barium cobalt tungsten oxide Ba₆CoW₃O₁₆ in Pmna, No. 53 / ML-HSEsol / estimated least direct gap: 3.33 eV
Ga₄MgO₂₄P₆Sr₂ in C2, No. 5 / ML-r2SCAN+U / estimated least direct gap: 5.23 eV
CsF₂₀Fr₃Te₄ in P2₁/m, No. 11 / ML-r2SCAN / estimated least direct gap: 5.34 eV
GeO₃Ti in R3̄c, No. 167 / ML-r2SCAN+U+rVV10 / estimated least direct gap: 1.46 eV
CdFO₂Sc in P23, No. 195 / ML-r2SCAN / estimated least direct gap: 3.19 eV
calcium lutetium silver selenide CaLuAgSe₃ in Pnma, No. 62 / ML-HSE06 / estimated least direct gap: 2.12 eV
F₂MoO₂ in P1, No. 1 / ML-HSE06 / estimated least direct gap: 4.41 eV
SO3 in Fddd / ML-r2SCAN / estimated least direct gap: 6.34 eV
barium yttrium indium sulfide Ba₂YInS₅ in Cmc2₁, No. 36 / ML-HSE06 / estimated least direct gap: 2.77 eV
BrCl₂F₈IV₄ in C2/c, No. 15 / ML-r2SCAN+U / estimated least direct gap: 1.10 eV
CsNa3(NO3)4 in R32 / ML-HSE06 / estimated least direct gap: 4.97 eV
CaPdTeO6 in Pnc2 / ML-r2SCAN / estimated least direct gap: 1.41 eV